Estimated by a model fitted to DFT

| Formula | Functional | Remark | Work of separation [J m-2] |
|---|---|---|---|
| cubic HfC(100)/hexagonal NbN(10$\bar{1}$0) interface | ML-estimated r2SCAN+rVV10 | - | 1.44 |
| rhombohedral B(10$\bar{1}$1)/β-TeO$_3$(10$\bar{1}$1) interface | ML-estimated r2SCAN+rVV10 | - | 4.23 |
| rhombohedral Bi(01$\bar{1}$2)/hexagonal NbN(10$\bar{1}$0) interface | ML-estimated r2SCAN+rVV10 | - | 0.77 |
| hexagonal Pt$_2$Si$_3$(0001)/cubic K$_2$SnCl$_6$(110) interface | ML-estimated r2SCAN+rVV10 | this method failed a lab check: work of separation | 0.46 |
| Pm-3m YAg(100) on I4/mmm MoSi2(001) | ML-estimated r2SCAN+rVV10 | - | 3.68 |
| hexagonal Ni$_3$N(0001)/orthorhombic Rb$_2$Se$_3$(110) interface | ML-estimated r2SCAN+rVV10 | this method failed a lab check: work of separation | 1.19 |
| monoclinic InTaO$_4$(010)/trigonal BeF$_2$(10$\bar{1}$0) interface | ML-estimated r2SCAN+rVV10 | - | 1.48 |
| NaCl-type HoS(100)/SiC(100) [F$\bar{4}$3m] interface | ML-estimated r2SCAN+rVV10 | this method failed a lab check: work of separation | 2.51 |
| monoclinic Gd$_3$BiO$_3$(100)/orthorhombic BaZnOS(010) interface | ML-estimated r2SCAN+rVV10 | - | 0.97 |
| P4/mbm RbAlF4(001) on R-3m SnSb2Te4(0001) | ML-estimated r2SCAN+rVV10 | - | 0.14 |
| cubic ZrRu(100)/orthorhombic MoP$_2$(010) interface | ML-estimated r2SCAN+rVV10 | - | 4.13 |
| PbFCl-type BaHBr(001)/orthorhombic Te$_2$SO$_7$(010) interface | ML-estimated r2SCAN+rVV10 | - | 0.24 |
| rhombohedral MoB$_2$(10$\bar{1}$4)/SnSe(010) [Cmcm] interface | ML-estimated r2SCAN+rVV10 | this method failed a lab check: work of separation | 1.03 |
| tetragonal BaZrN$_2$(001)/tetragonal TmOI(001) interface | ML-estimated r2SCAN+rVV10 | - | 0.41 |
| orthorhombic GeS(001)/tetragonal ZnGa$_2$Se$_4$(100) interface | ML-estimated r2SCAN+rVV10 | - | 0.25 |
| ReB$_2$(11$\bar{2}$0) with a Sr(001) overlayer | ML-estimated r2SCAN+rVV10 | this method has passed no lab check, and failed one on pairs that react | 2.33 |
| Fd-3m LaMg2(111) on R-3m Ba3Nb2O8(0001) | ML-estimated r2SCAN+rVV10 | this method failed a lab check: work of separation | 1.02 |
| hexagonal SrPd$_5$(11$\bar{2}$1)/hexagonal Cd(0001) interface | ML-estimated r2SCAN+rVV10 | - | 2.41 |
| B-terminated ZrB$_2$(0001) with a Ta(110) overlayer | ML-estimated r2SCAN+rVV10 | this method has passed no lab check, and failed one on pairs that react | 7.47 |
| tetragonal TaTe$_4$(100)/tetragonal Ba$_2$SnO$_4$(001) interface | ML-estimated r2SCAN+rVV10 | this method failed a lab check: work of separation | 0.36 |
| B2 HoRh(110)/orthorhombic CaZrO$_3$(100) interface | ML-estimated r2SCAN+rVV10 | this method failed a lab check: work of separation | 1.91 |
| hexagonal Hf(0001)/tetragonal CoSn$_2$(101) interface | ML-estimated r2SCAN+rVV10 | - | 3.05 |
| TaN(10$\bar{1}$0) [P$\bar{6}$m2]/monoclinic TaS$_3$(10$\bar{2}$) interface | ML-estimated r2SCAN+rVV10 | - | 0.37 |
| hexagonal MoN(11$\bar{2}$0)/trigonal CaI$_2$(0001) interface | ML-estimated r2SCAN+rVV10 | this method failed a lab check: work of separation | 0.47 |